Approximate values from a learned model for known or invented materials (not calculations)

Task: estimate the ML-HSE result for N on O's site in Ca2RaTeO6 (R-3) (remark: further charges may be stable).
Answer: transition level above valence band (0/-1) 2.45 eV